ML-r²SCAN predicts that amorphous Al69N31 at 2.618 g/cm³ (remark: a learned potential made the glass) has a static dielectric constant of 13.1.